Neural-network predictions for real and hypothetical materials:

crystal; space group; functional; remark; minimum phonon thermal conductivity [W/mK]
Ru5Si3; I4/mcm; ML-r²SCAN; probably metallic, and in good metals electrons carry most of the heat; 1.41
SiZnGa5; P4/mmm; ML-r²SCAN; probably metallic, and in good metals electrons carry most of the heat; 0.524
Al2Sm2Ac2O9; P2_1, monoclinic; ML-r²SCAN; -; 1.17
GaY4Te3; P2/c, monoclinic; ML-r²SCAN; probably metallic, and in good metals electrons carry most of the heat; 0.554
C20H12N2Se2; P-1; ML-r2SCAN+rVV10; -; 0.758
Pt6Zn2La4CO15; C2/m, monoclinic; ML-r²SCAN; -; 0.87
HfInPd4Mg2; R-3m, rhombohedral; ML-r²SCAN; probably metallic, and in good metals electrons carry most of the heat; 0.735
Pt2Pd2Ta2YCa; F-43m, cubic; ML-r²SCAN; probably metallic, and in good metals electrons carry most of the heat; 0.590
Zr3Ti3Fe2Ir2; Pmm2; ML-r²SCAN; probably metallic, and in good metals electrons carry most of the heat; 0.85
HfGe2Ni3; P-3m1; ML-r²SCAN; probably metallic, and in good metals electrons carry most of the heat; 0.89
Zn2HfSc; P4/mmm, tetragonal; ML-r²SCAN; probably metallic, and in good metals electrons carry most of the heat; 0.768
Cu7In2Zn15Sr12; Cmmm, orthorhombic; ML-r²SCAN; probably metallic, and in good metals electrons carry most of the heat; 0.499